Estimated by a model fitted to DFT

monoclinic ZrO2 [P21/c], Ga replacing a Zr atom next to interstitial Cu by ML-predicted HSE06 -> complex binding energy for total charge +2 1.11 eV
bulk hexagonal BN, one Cr atom in an interstitial position directly beside substitutional N on the B site by ML-estimated HSE06 (remark: shallow levels aren't counted) -> energy of the +2/+1 transition above the valence band top 0.58 eV